{"compound": "Na4NiO3", "space_group": "C2/m", "method": "ML-HSE06 hybrid DFT", "estimated bandgap [eV]": 3.36}
{"compound": "Ru(0001) bonded to YAlO3(001)", "method": "ML-r²SCAN+rVV10 with HSE06 band edges", "n-type Schottky barrier height [eV]": 3.54}
{"compound": "(010)-oriented Ti3Al2MnO10 surface", "space_group": "Amm2, No. 38", "method": "ML-r2SCAN meta-GGA", "ionisation energy [eV]": 5.35}
{"compound": "cubic Fe3O4(110) with a hexagonal Ti2InN(0001) overlayer", "method": "ML-r²SCAN+rVV10", "remark": "this method failed a lab check", "work of separation (WoS) [J/m^2]": 4.32}
{"compound": "WBi7Ag7V3Ti42", "space_group": "Cmmm, No. 65", "method": "ML-r2SCAN meta-GGA", "formation energy per atom [eV per atom]": -0.08}
{"compound": "junction between In0.6875Al0.3125As0.5P0.5 and AlAsSb (62.5% Sb) on a (001) GaAs0.4375Sb0.5625 substrate", "method": "ML-HSE06+SOC", "remark": "this method failed a lab check", "conduction band discontinuity ΔEc (positive if higher in AlAs0.375Sb0.625) [eV]": 0.47}
{"compound": "Ag2AlBTe4", "space_group": "I-4", "system": "Al on B's site", "method": "ML-r²SCAN+rVV10 with HSE06 band edges", "remark": "further charges may be stable", "acceptor ionization energy (0/-) [eV]": 1.91}
{"compound": "β-Al1.5Ga0.5O3/β-AlIn0.25Ga0.75O3 on β-Ga2O3(010)", "method": "an ML model of a dielectric-dependent hybrid+SOC", "remark": "this method failed a lab check", "valence band discontinuity ΔEv (positive if higher in β-Al1.5Ga0.5O3) [eV]": -0.04}
{"compound": "LuTa on top of a-ZrO2", "method": "ML-r2SCAN meta-GGA", "remark": "a learned potential made the glass", "work of adhesion Wad for rigid separation [J/m^2]": 4.28}
{"compound": "Ni3Sn4", "space_group": "C2/m", "method": "ML-PBEsol+SOC", "electron-phonon resistivity at 300 K [μΩ·cm]": 13.2}
{"compound": "K2PtC4N4I2", "space_group": "P1, No. 1", "method": "ML-r²SCAN+rVV10", "formation energy per atom [eV per atom]": -0.24}
{"compound": "CdCu4O5", "space_group": "I4/m, No. 87", "method": "ML-HSE06 with spin-orbit coupling where it matters, over all directions", "CBM effective mass [m₀]": 2.18}